HfBe4N4 (space group I4/m, tetragonal), Be–Hf exchange defect, charge: 0 by ML-r2SCAN meta-GGA → energy cost of swapping two nearby atoms 2.54 eV
La2Te2O7 (space group C2/m), O vacancy by ML-HSE06 hybrid DFT (remark: further charges may be stable) → (1+/0) thermodynamic transition level above the valence band edge 2.20 eV
AgLi3O2 (space group P-62m, hexagonal), at a temperature of 300 K by ML-r2SCAN meta-GGA → phonon thermal conductivity of the isotopically pure crystal 5.8 W/(m K)
Sn2Al4BeBaN8 (space group I-42m, tetragonal), temperature: 300 by ML-r2SCAN meta-GGA → lattice contribution to the thermal conductivity at 300 K (directional average, single isotope per element, r2SCAN + BTE) 15.9 W/(m K)
HgBi2F12 (space group P-1, triclinic) by ML-r2SCAN meta-GGA → B0 18.0 GPa
GaNb3N (space group Cmcm, orthorhombic), neutral V_{N}, N-rich conditions by ML-r2SCAN meta-GGA → defect formation enthalpy ΔHf 3.04 eV
NbSc4N5 (space group I4/m, tetragonal), (001) surface plane by ML-r2SCAN meta-GGA → WF 2.29 eV
Ga4HgAs4Se (space group R3m, rhombohedral), C_{Ga} by ML-HSE06 hybrid DFT (remark: further charges may be stable) → (1+/0) thermodynamic transition level above the valence band edge 0.44 eV